Estimated by a model fitted to DFT

Within estimated r2SCAN+rVV10, a trigonal SiTe₂(0001)/cubic Na₂Se(111) stack (remark: this method failed a lab check: work of separation) is found to have an interfacial work of separation of 0.21 J m⁻².
the interface between Tl(0001) and TiSi-terminated Ti₅Si₃(101̄1) was studied in estimated r2SCAN+rVV10 (remark: this method has passed no lab check, and failed one on pairs that react), where its interfacial work of separation equals 1.55 J m⁻².